Estimated by a model fitted to DFT

{"compound": "Pm-3m BaSnO3(100) on P42/mnm NiF2(100)", "method": "ML-predicted r²SCAN+rVV10", "work of separation per unit area [J/m²]": 0.9}
{"compound": "Mg(0001)/Pd-terminated PdCoO2(0001)", "method": "ML-predicted r²SCAN+rVV10", "remark": "this method has passed no lab check, and failed one on pairs that react", "interface separation energy [J/m²]": 3.8}
{"compound": "YPd3(111) [Pm-3m] grown on Ta2Si(112) [I4/mcm]", "method": "ML-predicted r²SCAN+rVV10", "work of separation per unit area [J/m²]": 3.6}
{"compound": "P6322 Ni3N(10-11) on I4/mmm MoSi2(101)", "method": "ML-predicted r²SCAN+rVV10", "work of separation per unit area [J/m²]": 5.2}
{"compound": "Cu(100) [Fm-3m] grown on BaMg2P2(0001) [P-3m1]", "method": "ML-predicted r²SCAN+rVV10", "remark": "this method failed a lab check: work of separation", "work of separation per unit area [J/m²]": 1.5}
{"compound": "Nb5Si3(100) [I4/mcm] grown on Mo3Ge(100) [Pm-3n]", "method": "ML-predicted r²SCAN+rVV10", "work of separation per unit area [J/m²]": 4.4}
{"compound": "HfMo2(110) [Fd-3m] grown on Ca2Si(011) [Pnma]", "method": "ML-predicted r²SCAN+rVV10", "remark": "this method failed a lab check: work of separation", "work of separation per unit area [J/m²]": 2.4}
{"compound": "P4/mbm RbAlF4(001) on P-3m1 CaMg2As2(0001)", "method": "ML-predicted r²SCAN+rVV10", "work of separation per unit area [J/m²]": 0.2}
{"compound": "TiRe(110) [Pm-3m] grown on Rb2TeCl6(110) [Fm-3m]", "method": "ML-predicted r²SCAN+rVV10", "remark": "this method failed a lab check: work of separation", "work of separation per unit area [J/m²]": 1.8}
{"compound": "MgAg(111) [Pm-3m] grown on NiSb2(110) [Pnnm]", "method": "ML-predicted r²SCAN+rVV10", "work of separation per unit area [J/m²]": 2}
{"compound": "Zr(10-10) [P63/mmc] grown on Pd(111) [Fm-3m]", "method": "ML-predicted r²SCAN+rVV10", "work of separation per unit area [J/m²]": 5}
{"compound": "TiS3(001) [P21/m] grown on CaPtF6(01-12) [R-3]", "method": "ML-predicted r²SCAN+rVV10", "work of separation per unit area [J/m²]": 0.3}
{"compound": "Cmcm ScGe(111) on Fm-3m CdO(100)", "method": "ML-predicted r²SCAN+rVV10", "remark": "this method failed a lab check: work of separation", "work of separation per unit area [J/m²]": 1.8}
{"compound": "Co2FeAl(110) [Fm-3m] grown on Sr3SiO(100) [Pnma]", "method": "ML-predicted r²SCAN+rVV10", "remark": "this method failed a lab check: work of separation", "work of separation per unit area [J/m²]": 1.4}
{"compound": "Fm-3m ScSe(100) on R-3m As(0001)", "method": "ML-predicted r²SCAN+rVV10", "work of separation per unit area [J/m²]": 0.6}
{"compound": "MgPd(111) [Pm-3m] grown on C(0001) [P63/mmc]", "method": "ML-predicted r²SCAN+rVV10", "work of separation per unit area [J/m²]": 0.7}
{"compound": "Sc5Ge3(0001) [P63/mcm] grown on HfTe2(0001) [P-3m1]", "method": "ML-predicted r²SCAN+rVV10", "work of separation per unit area [J/m²]": 1.4}
{"compound": "AgGaS2(101) [I-42d] grown on LaVO4(011) [P21/c]", "method": "ML-predicted r²SCAN+rVV10", "work of separation per unit area [J/m²]": 0.6}
{"compound": "Fd-3m HfMo2(111) on P63/mmc Zn(0001)", "method": "ML-predicted r²SCAN+rVV10", "work of separation per unit area [J/m²]": 3.5}
{"compound": "ZrRu(100) [Pm-3m] grown on LaRh2(111) [Fd-3m]", "method": "ML-predicted r²SCAN+rVV10", "work of separation per unit area [J/m²]": 3.2}
{"compound": "Ir(001) on Ti-ended Ti2SnC(0001) (211 MAX structure)", "method": "ML-predicted r²SCAN+rVV10", "remark": "this method has passed no lab check, and failed one on pairs that react", "interface separation energy [J/m²]": 6.8}
{"compound": "P4/mcc NbTe4(111) on Fd-3m ZrMo2(111)", "method": "ML-predicted r²SCAN+rVV10", "work of separation per unit area [J/m²]": 3.1}
{"compound": "FeSi(110) [P213] grown on BN(0001) [P63/mmc]", "method": "ML-predicted r²SCAN+rVV10", "work of separation per unit area [J/m²]": 0.4}
{"compound": "YOF(0001) [R-3m] grown on Tl2PtCl6(111) [Fm-3m]", "method": "ML-predicted r²SCAN+rVV10", "work of separation per unit area [J/m²]": 0.4}
{"compound": "GeSe(100) [Pnma] grown on MoO3(100) [Pnma]", "method": "ML-predicted r²SCAN+rVV10", "work of separation per unit area [J/m²]": 0.3}
{"compound": "PdSi(011) [Pnma] grown on BaNbO3(100) [Pm-3m]", "method": "ML-predicted r²SCAN+rVV10", "work of separation per unit area [J/m²]": 1.7}
{"compound": "LaRh2(100) [Fd-3m] grown on Ti9Se2(010) [Pbam]", "method": "ML-predicted r²SCAN+rVV10", "work of separation per unit area [J/m²]": 2.9}
{"compound": "TiB(101) [Pnma] grown on CaMg2Sb2(0001) [P-3m1]", "method": "ML-predicted r²SCAN+rVV10", "remark": "this method failed a lab check: work of separation", "work of separation per unit area [J/m²]": 2}
{"compound": "Fddd SrN6(011) on Fm-3m LiI(100)", "method": "ML-predicted r²SCAN+rVV10", "work of separation per unit area [J/m²]": 0.3}
{"compound": "CoGe2(201) [Cmce] grown on Na2O(110) [Fm-3m]", "method": "ML-predicted r²SCAN+rVV10", "remark": "this method failed a lab check: work of separation", "work of separation per unit area [J/m²]": 1.4}
{"compound": "TiSi2(111) [Fddd] grown on CaPdF6(01-12) [R-3]", "method": "ML-predicted r²SCAN+rVV10", "remark": "this method failed a lab check: work of separation", "work of separation per unit area [J/m²]": 2.8}
{"compound": "YGe3(001) [Cmcm] grown on K2SnCl6(111) [Fm-3m]", "method": "ML-predicted r²SCAN+rVV10", "remark": "this method failed a lab check: work of separation", "work of separation per unit area [J/m²]": 0.5}